Machine-learning estimates, not calculations

At the estimated r²SCAN+rVV10 level, Ti(0001) on HfSiO4(101) (zircon structure) (remark: this method failed a lab check: a work of adhesion's change between two substrates) shows a work of separation W_sep of 2.4 J m-2.

According to estimated r²SCAN+rVV10, NiAs(10-10) with a Ni(111) overlayer has a work of separation W_sep of 2.84 J m-2.

According to estimated r²SCAN+rVV10, Tc(10-10) with a Hf3Te2(001) overlayer has a work of separation W_sep of 1.58 J m-2.

At the estimated r²SCAN+rVV10 level, Cr5B3(001) with a TaNi2(110) overlayer shows a work of separation W_sep of 5.37 J m-2.